- CaSb2As2O9 (Pbcn), Ca–As antisite pair, charge: 0: ML-r2SCAN site-exchange energy for two neighboring atoms 2.26 eV